These calculated values have been blurred a little, so none is exact.

As for W migration by the interstitial mechanism in GeO2 (P3121, α-quartz, charge +2) (remark: r2SCAN's barrier changed by +0.51 eV from the smaller supercell to the larger, so it may not be converged in the cell's size; In r2SCAN a form with the displaced host atom further from the guest, or the host further rearranged, lies up to 0.1 eV below the lowest compact form), the energy barrier for migration along [0 0 1] with approximate hybrid DFT (HSE06) comes out at 1.80 eV.
Q: What is the approximate hybrid DFT (HSE06) (0 0 1) in-plane migration barrier for Si migration by the interstitial mechanism in YOF (R-3m, rhombohedral, charge +4) (remark: In r2SCAN a form with the displaced host atom further from the guest, or the host further rearranged, lies up to 0.3 eV below the lowest compact form; In r2SCAN the search met a form with two or more host atoms on other elements' sites, 2.6 eV under the path's top; The r2SCAN search in 96 sites also met a path whose top is at only about 1.6 eV; The lowest form's or the saddle's largest moves, in the smaller cell and then in HSE06, add up to over 0.8 Å, so HSE06's value is less sure)? A: 2.55 eV.
The (0 0 1) in-plane migration barrier for Au migration by the interstitial mechanism in InGaAs2 (P-4m2, ordered zinc-blende, charge +1), according to approximate hybrid DFT (HSE06), is about 0.31 eV.
For diffusion of interstitial gallium in bixbyite yttrium(III) oxide (q=+1), approximate hybrid DFT (HSE06) gives the barrier to long-range migration in three dimensions as about 0.0 eV.
For diffusion of interstitial titanium in zincblende zinc(II) sulfide (q=+1, unpaired electrons: 3) (remark: If the spin changes on the way, to 1 unpaired electrons, the barrier in r2SCAN could be as low as 1.22 eV; If the spin changes on the way, to 1 unpaired electrons, the barrier in HSE06 could be as low as 1.34 eV), the barrier to long-range migration in three dimensions at the approximate DFT (r2SCAN) level of theory is 1.0 eV.
The approximate DFT (r2SCAN) value of the energy barrier for migration along [0 0 1] for diffusion of interstitial chlorine in rutile stannic oxide (q=-1) is 0.3 eV.
For the barrier to long-range migration in three dimensions of diffusion of interstitial oxygen in indium(III) phosphide (q=0), approximate DFT (r2SCAN) yields about 2.0 eV.
